Estimated by a model fitted to DFT

{"formula": "HfO2", "sg": "Pca21", "case": "Cu on Hf's site next to Li on Hf's site", "xc": "ML-predicted DFT-HSE06", "remark": "shallow levels aren't counted", "acceptor level (-1/0) above E_v [eV]": 1.06}
{"formula": "theta-Al2O3", "case": "In replacing Al adjacent to F at an interstitial site (In_Al–F_i)", "xc": "ML-estimated DFT-HSE06", "remark": "shallow levels aren't counted", "acceptor level (-1/0) above E_v [eV]": 1.43}